Crystal & Symmetry & Theory & Formation energy per atom [eV/atom] \\
\hline
Ti$_{3}$Te$_{4}$PtSe$_{4}$ & R-3m, rhombohedral & ML-r2SCAN+rVV10 & -0.89 \\